Machine-learning estimates, not calculations

With surrogate r2SCAN+rVV10, we obtain for Pt<sub>2</sub>Te<sub>3</sub> (0001) covered by FeCo (110) a work of separation of 1.66 J/m².
With surrogate r2SCAN+rVV10, we obtain for hafnium triselenide (001) covered by silver oxide (110) a work of separation of 0.85 J/m².
With surrogate r2SCAN+rVV10, we obtain for Cmcm ZrGe2(010) on C2/m Ni3Sn4(20-1) a work of separation of 2.47 J/m².
Calculations on Fm-3m BaO(100) on Pm-3m CsPbF3(100) with surrogate r2SCAN+rVV10 yield a work of separation of 0.41 J/m².
Calculations on PtAl (111) covered by silver (111) with surrogate r2SCAN+rVV10 yield a work of separation of 2.37 J/m².
Calculations on TiGa<sub>3</sub> (112) covered by ruthenium (10-10) with surrogate r2SCAN+rVV10 yield a work of separation of 4.33 J/m².
With surrogate r2SCAN+rVV10, we obtain for antimony (0001) on top of N-terminated ditantalum nitride (11−21) (remark: this method has passed no lab check, and failed one on pairs that react) a work of separation of 0.63 J/m².
With surrogate r2SCAN+rVV10, we obtain for NaTmS<sub>2</sub> (10-14) covered by ditantalum silicide (211) (remark: this method failed a lab check: work of separation) a work of separation of 1.42 J/m².
Calculations on KAgO (101) covered by BaAg<sub>5</sub> (11-21) with surrogate r2SCAN+rVV10 (remark: this method failed a lab check: work of separation) yield a work of separation of 0.97 J/m².
Calculations on Sr<sub>2</sub>PdO<sub>3</sub> (001) covered by KSmS<sub>2</sub> (10-14) with surrogate r2SCAN+rVV10 yield a work of separation of 0.78 J/m².
With surrogate r2SCAN+rVV10, we obtain for Fd-3m ZrMo2(110) on Pm-3m LaAlO3(110) (remark: this method failed a lab check: work of separation) a work of separation of 2.45 J/m².
With surrogate r2SCAN+rVV10, we obtain for potassium aurate (010) covered by scandium trialuminide (100) (remark: this method failed a lab check: work of separation) a work of separation of 0.26 J/m².
With surrogate r2SCAN+rVV10, we obtain for P4/nmm LaOF(100) on R-3m Ba3Nb2O8(01-12) a work of separation of 1.15 J/m².
Calculations on iron(II) fluoride (001) covered by body-centered cubic tungsten (100) with surrogate r2SCAN+rVV10 (remark: this method failed a lab check: work of separation) yield a work of separation of 2.58 J/m².
Calculations on molybdenum (110) on top of B-terminated magnesium diboride (0001) with surrogate r2SCAN+rVV10 (remark: this method has passed no lab check, and failed one on pairs that react) yield a work of separation of 6.21 J/m².
Calculations on niobium (110) covered by sodium (100) with surrogate r2SCAN+rVV10 yield a work of separation of 1.04 J/m².
Calculations on hafnium disulfide (0001) covered by potassium chloride (110) with surrogate r2SCAN+rVV10 yield a work of separation of 0.21 J/m².
With surrogate r2SCAN+rVV10, we obtain for barium molybdate (112) covered by calcium hydride chloride (001) a work of separation of 0.6 J/m².
With surrogate r2SCAN+rVV10, we obtain for P4mm BaTiO3(110) on P63/mmc YSF(10-10) a work of separation of 1.17 J/m².
Calculations on Ti<sub>9</sub>Se<sub>2</sub> (010) covered by rhodium monotelluride (10-10) with surrogate r2SCAN+rVV10 yield a work of separation of 1.56 J/m².
Calculations on P4/ncc Sr3SiO5(101) on P63mc CdSe(10-10) with surrogate r2SCAN+rVV10 yield a work of separation of 0.87 J/m².
Calculations on potassium cuprate(III) (010) covered by rhodium (100) with surrogate r2SCAN+rVV10 (remark: this method failed a lab check: work of separation) yield a work of separation of 0.43 J/m².
With surrogate r2SCAN+rVV10, we obtain for erbium (0001) covered by TmIn<sub>3</sub> (111) a work of separation of 2.45 J/m².
Calculations on praseodymium (0001) covered by Sc<sub>5</sub>Ge<sub>3</sub> (0001) with surrogate r2SCAN+rVV10 yield a work of separation of 2.1 J/m².
With surrogate r2SCAN+rVV10, we obtain for AgLaOS (102) covered by lithium selenide (110) a work of separation of 0.76 J/m².
Calculations on strontium (10-11) covered by PdCu<sub>3</sub> (111) with surrogate r2SCAN+rVV10 yield a work of separation of 2.21 J/m².
Calculations on NbIr<sub>3</sub> (111) covered by dysprosium dihydride (111) with surrogate r2SCAN+rVV10 yield a work of separation of 3.13 J/m².
Calculations on diplatinum silicide (101) covered by TiRu (100) with surrogate r2SCAN+rVV10 yield a work of separation of 4.08 J/m².
Calculations on disilicon dinitride oxide (100) covered by Mg<sub>2</sub>PN<sub>3</sub> (100) with surrogate r2SCAN+rVV10 yield a work of separation of 0.92 J/m².
Calculations on C2/m CuAl(001) on Pnma MoO3(100) with surrogate r2SCAN+rVV10 (remark: this method failed a lab check: work of separation) yield a work of separation of 1.8 J/m².
Calculations on scandium chloride (0001) covered by niobium diboride (0001) with surrogate r2SCAN+rVV10 (remark: this method failed a lab check: work of separation) yield a work of separation of 0.47 J/m².
Calculations on P4/mmm TiAl(101) on R-3m NaInSe2(10-14) with surrogate r2SCAN+rVV10 (remark: this method failed a lab check: work of separation) yield a work of separation of 1.43 J/m².